# Estimates from a network trained on simulations for known or invented materials

According to ML-r2SCAN, Sr9Ge4O (I4/m) has a Young modulus of 56 GPa.